These calculated values have been blurred a little, so none is exact

| Crystal | Space group | Case | Functional | Remark | Result |
|---|---|---|---|---|---|
| bixbyite Sc2O3 | - | -3 state of the In_Sc–V_Sc complex | approximate r2SCAN | - | hopping barrier for long-range diffusion (in all three dimensions) 2.54 eV |
| c-BN | - | S_N-V_N complex | approximate HSE06 | S_N–v_N can rearrange into a lower defect; at or just beyond a band edge in HSE06 | transition level above valence band (+3/+2) 0.21 eV |
| rhombohedral LaAlO3 | R-3c | N_O-N_O complex | approximate HSE06 | - | charge transition level (+1/0) below the conduction band minimum 2.91 eV |
| rock-salt MgO | - | single O vacancy with N occupying one O site as its nearest neighbour | approximate HSE06 | N_O–v_O(+5) may not be converged | charge-conserving binding energy for N_O(+3) + v_O(+2) → N_O–v_O(+5) -1.14 eV |
| monoclinic HfO2 | P21/c | C_O-N_O complex | approximate HSE06 | a level of C_O–N_O may be missing | CBM-referenced depth of ε(+3/+2) 2.86 eV |
| cassiterite (SnO2) | - | Al substituting for Sn next to a Ta atom occupying a Sn site | approximate HSE06 | - | transition level below conduction band (+1/0) 2.93 eV |
| bulk 2H-WS2 | - | C substituting for S and C substituting for S on neighbouring sites | approximate HSE06 | - | binding energy (positive if they attract) (Fermi level at the valence band's top) 0.71 eV |
| SnO | P4/nmm | interstitial Na atom in charge state +1, tetragonal | approximate r2SCAN | - | migration barrier (within the (0 0 1) plane) 0.02 eV |
| zinc-blende ZnS | - | empty Zn lattice site in the first coordination shell of the Na_Zn substitutional defect | approximate HSE06 | the host may rearrange around Na_Zn–v_Zn(0); Na_Zn–v_Zn can rearrange into a lower defect; the host may rearrange around v_Zn(+1) | energy gain upon Na_Zn(-1) + v_Zn(+1) → Na_Zn–v_Zn(0) 1.28 eV |
| GeO2 | - | B atom at an interstitial site in the +3 charge state, rutile | approximate r2SCAN | - | migration energy (along [0 0 1]) 0.48 eV |
| HfZrO4 | Pc | F_O-V_O complex, an ordered alloy | approximate HSE06 | - | defect-pair binding energy for F_O(-1) + v_O(-2) → F_O–v_O(-3) 0.7 eV |
| ZnO | P63mc | Ru migration by the interstitial mechanism, wurtzite, charge +3, unpaired electrons: 1 | approximate r2SCAN | The search reached its limit of time before it had tried every likely hop, so a lower path is likelier than usual | diffusion barrier (in all three dimensions) 1.14 eV |